Estimates for ideal, clean interfaces

With ML-estimated r2SCAN+rVV10, we obtain for a LaOS(201)/GaSb(100) stack an ideal work of separation of 1 J m-2.
With ML-estimated r2SCAN+rVV10, we obtain for a NbB(111)/RbAgO(110) stack (remark: this method failed a lab check: work of separation) an ideal work of separation of 2 J m-2.